1. HfLaTe3 in #194: ML-DFT-r2SCAN stiffness coefficient c44 18.3 GPa
2. ZnKSb in #194: ML-r2SCAN+rVV10 stiffness coefficient c44 11.0 GPa
3. VMn3Ag3S8 in #166: ML-DFT-r2SCAN stiffness coefficient c44 6.4 GPa
4. Zn2TaTiAs2 in #99: ML-DFT-r2SCAN stiffness coefficient c44 53.3 GPa
5. RuBiSr2O6 in #2: ML-DFT-r2SCAN stiffness coefficient c44 42.3 GPa
6. AlSc2Ge3 in #44: ML-DFT-r2SCAN stiffness coefficient c44 45.1 GPa
7. Y10Ge3Te3 in #189: ML-DFT-r2SCAN stiffness coefficient c44 42.7 GPa
8. Sr3SbAs in #14: ML-r2SCAN+rVV10 stiffness coefficient c44 21.6 GPa
9. La3Zr in Imm2: ML-DFT-r2SCAN stiffness coefficient c44 16.8 GPa
10. C6H8Cl2Ta2Y2Zn in #7: ML-r2SCAN+rVV10 stiffness coefficient c44 16.5 GPa
11. AuPd12Mg4 in #229: ML-DFT-r2SCAN stiffness coefficient c44 58.9 GPa
12. CaMn4Ga3Co4 in Pm: ML-DFT-r2SCAN stiffness coefficient c44 64.9 GPa
13. TiRb2F6 in #164: ML-DFT-r2SCAN stiffness coefficient c44 15.3 GPa
14. Bi2BeI6F2 in #2: ML-r2SCAN+U+rVV10 stiffness coefficient c44 6.1 GPa
15. Cu5Mg4Pt in #123: ML-DFT-r2SCAN stiffness coefficient c44 74.8 GPa
16. Ga2Co2La in #139: ML-DFT-r2SCAN stiffness coefficient c44 51.6 GPa
17. LaNi8BP4Ru6 in I4/mmm: ML-DFT-r2SCAN stiffness coefficient c44 78.4 GPa
18. Cu9In4V2TiCa2 in #64: ML-DFT-r2SCAN stiffness coefficient c44 47.2 GPa
19. BaS2O5 in P21/c: ML-DFT-r2SCAN stiffness coefficient c44 18.5 GPa
20. Si5S8 in #12: ML-DFT-r2SCAN stiffness coefficient c44 16.9 GPa
21. Cr2RhSr2 in #71: ML-DFT-r2SCAN stiffness coefficient c44 21.3 GPa
22. CrNi9Si2 in P4/mmm: ML-DFT-r2SCAN stiffness coefficient c44 145.5 GPa
23. NbNiS4 in #14: ML-DFT-r2SCAN stiffness coefficient c44 28.7 GPa
24. InRuY in #12: ML-DFT-r2SCAN stiffness coefficient c44 52.0 GPa
25. MgNiZrO4 in P21/c: ML-r2SCAN+U stiffness coefficient c44 91.5 GPa
26. NaAsP2O8 in C2/m: ML-DFT-r2SCAN stiffness coefficient c44 35.8 GPa
27. ScPt5Zn in Pmn21: ML-DFT-r2SCAN stiffness coefficient c44 84.0 GPa
28. Al2Mg3Se6 in #146: ML-r2SCAN+rVV10 stiffness coefficient c44 16.8 GPa
29. Zn4Pt2Mg3 in #12: ML-DFT-r2SCAN stiffness coefficient c44 48.9 GPa
30. NiC4N10H10Br2 in #2: ML-r2SCAN+rVV10 stiffness coefficient c44 13.1 GPa
31. Ni5Ba6O15 in #14: ML-r2SCAN+U stiffness coefficient c44 40.8 GPa
32. V2Te3 in P21/m: ML-r2SCAN+rVV10 stiffness coefficient c44 34.7 GPa